{"compound": "4H SiC(0001)A/Pn-3m SiC2N4(111)", "method": "ML-r2SCAN+rVV10", "remark": "this method failed a lab check", "work of separation [J/m²]": 2.1}
{"compound": "Fm-3m K2S(110) on F-43m BN(100)", "method": "ML-r2SCAN+rVV10", "remark": "this method failed a lab check", "work of separation [J/m²]": 1.0}
{"compound": "P4_2/mnm RuO2(101)/P6_3/mmc AgAlO2(10-10)", "method": "ML-r2SCAN+rVV10", "remark": "this method failed a lab check", "work of separation [J/m²]": 1.0}
{"compound": "I4/mcm W5Si3(101) on R-3c Ni3C(11-23)", "method": "ML-r2SCAN+rVV10", "remark": "this method failed a lab check", "work of separation [J/m²]": 4.8}
{"compound": "P6_3/mmc Cr2AlC(0001)/P4_2/mnm GeO2(110)", "method": "ML-r2SCAN+rVV10", "remark": "this method failed a lab check", "work of separation [J/m²]": 2.6}
{"compound": "Pm-3m TbZn(110) on Pa-3 RuS2(100)", "method": "ML-r2SCAN+rVV10", "remark": "this method failed a lab check", "work of separation [J/m²]": 2.6}
{"compound": "P312 SrGeTeO6(0001)/C2/c LuNbO4(110)", "method": "ML-r2SCAN+rVV10", "remark": "this method failed a lab check", "work of separation [J/m²]": 1.5}
{"compound": "F-43m CdTe(100)/P4_2/mnm CoF2(100)", "method": "ML-r2SCAN+rVV10", "remark": "this method failed a lab check", "work of separation [J/m²]": 0.5}
{"compound": "Pmmn Cu3Ge(100)/Pm-3m LaAlO3(110)", "method": "ML-r2SCAN+rVV10", "remark": "this method failed a lab check", "work of separation [J/m²]": 1.0}
{"compound": "Fddd TiGe2(111) on I4/mmm VNi3(112)", "method": "ML-r2SCAN+rVV10", "remark": "this method failed a lab check", "work of separation [J/m²]": 3.4}
{"compound": "Pm-3m YMg(110)/Cmcm CaSO4(001)", "method": "ML-r2SCAN+rVV10", "remark": "this method failed a lab check", "work of separation [J/m²]": 0.6}
{"compound": "R-3m Bi4Te3(10-11)/Fm-3m Cu(110), coincidence cell 3", "method": "ML-r2SCAN+rVV10", "remark": "this method failed a lab check", "work of separation [J/m²]": 1.6}